{"compound": "cadmium selenide/In₀.₄₃₇₅Al₀.₅₆₂₅As heterostructure on InP(001)", "method": "ML-HSE06 + spin-orbit coupling", "remark": "this method failed a lab check", "conduction band lineup (second layer measured from the first layer) [eV]": 0.7}